A fitted model's guesses for known or invented materials.

With ML-r2SCAN, quasi-harmonic to first order, we obtain for Mg3Sc2Zn2O8 (Immm) an average linear CTE at 300 K (r2SCAN) of 9 ppm/K.